# Neural-network predictions for materials that may not exist

ML-DFT (r2SCAN) run on intermetallic La2Au4Ga3Al (P-4m2, no. 115), interchange of one Al atom and one Ga atom, charge: 0 finished: antisite pair formation energy (nearby sites) = -0.10 eV
ML-hybrid DFT (HSE06) run on amorphous Y0.54Al0.28La0.18O1.5 (remark: a learned potential made the glass) finished: predicted band gap including tail states = 5.04 eV
ML-RPBE run on lead gallium telluride (PbGa3Te4) (C2/m, no. 12), (11-1) surface plane finished: RPBE ΔE_ads(*H) = 0.83 eV
ML-r2SCAN+rVV10 with HSE06 band edges run on monolayer BiOBr/Pd (111) interface (remark: this method failed a lab check) finished: Schottky barrier to the conduction band = -0.18 eV
ML-HSE06+SOC run on Si/Si0.96875Ge0.03125 on GaAs(110) (remark: this method failed a lab check) finished: VBO (Si − Si0.96875Ge0.03125) = -0.01 eV
ML-r2SCAN+rVV10, with HSE06's ε∞ run on calcium manganese thallium sulfide (CaMnTl2S3) (Cmc2_1, no. 36) finished: total (electronic + ionic) dielectric constant = 19.8
ML-DFT (r2SCAN) run on I dissolved in W at 900 K finished: Gibbs energy of GB segregation = -2.32 eV
ML-r2SCAN+rVV10 run on sodium hafnium telluride (NaHfTe2) (P-3m1, no. 164) finished: bulk modulus B0 = 44.1 GPa